Neural-network predictions for real and hypothetical materials.

ML-r²SCAN gives Ti₅Pt₆Zn (Immm) a worst-axis resistivity scaling figure of merit ρ0 × λ of 28.8 ×10⁻¹⁶ Ω m². ML-r²SCAN gives Ca₆MgZn (I4/mmm) a worst-axis resistivity scaling figure of merit ρ0 × λ of 16.9 ×10⁻¹⁶ Ω m².